Provenance: each value below was estimated by a machine-learned model emulating the named method, and none was calculated or measured. Some random noise has been added.

Evaluating the separation energy per unit area (after relaxation, impurity kept on the side that minimizes the energy) for the Rh(111)/O-terminated PdCoO₂(0001) stack with S at a dose of 8.3e14 cm^-2 between the layers (remark: this method has passed no lab check, and failed one on pairs that react) with surrogate r2SCAN+rVV10 gives 0.63 J/m^2.
[surrogate r2SCAN+rVV10] The work of separation after relaxation for the Ta(110)/MoN(101̄0) stack with an amount of B equivalent to 0.89 ML between the layers (remark: this method has passed no lab check, and failed one on pairs that react) is 2.87 J/m^2.
Based on surrogate r2SCAN+rVV10, the film-substrate work of separation (including relaxation, with the impurity remaining on the surface where it is more stable) for Al₃Sc(111) on VSi-terminated V₃Si(001) with 6.9 atoms of H per square nanometre between them (remark: this method has passed no lab check, and failed one on pairs that react) is estimated at 2.47 J/m^2.
Surrogate r2SCAN+rVV10 puts the interfacial work of separation for TaN-terminated tungsten carbide-type TaN(101̄1) coated with W(110), with O at a coverage of 0.83 ML at the boundary (remark: this method has passed no lab check, and failed one on pairs that react) at 2.0 J/m^2.
The surrogate r2SCAN meta-GGA result for the relaxed work of separation of Nb(110) bonded to HfSi₂(111) with 13.2 O atoms per square nanometre in between (remark: not checked against measurements) is 0.87 J/m^2.
Modelling Ni(001) on Y₂SiO₅(001) with O at 6.2 atoms per nm² where the two meet (remark: not checked against measurements) with surrogate r2SCAN meta-GGA, one finds that the relaxed work of separation (cost per unit area of detaching the film, with the impurity on the more favourable face) is about 0.9 J/m^2.
The table lists the surrogate r2SCAN meta-GGA film-substrate work of separation (including relaxation, with the impurity remaining on the surface where it is more stable) for an interface holding F at an areal density of 6.0 nm^-2 between Ni(111) and Hf-terminated SrHfO₃(010) (remark: not checked against measurements) as 0.74 J/m^2.
Evaluating the separation energy per unit area (after relaxation, impurity kept on the side that minimizes the energy) for an interface holding 3.3 F atoms per square nanometre between AgMg(110) and TiSi-terminated Ti₅Si₃(101̄1) (remark: this method has passed no lab check, and failed one on pairs that react) with surrogate r2SCAN+rVV10 gives about 2.0 J/m^2.
For a film of Cu(001) on MgF₂(110) with 5.1 atoms of S per square nanometre at the interface (remark: not checked against measurements), we find the surrogate r2SCAN meta-GGA interfacial work of separation to be 0.1 J/m^2.
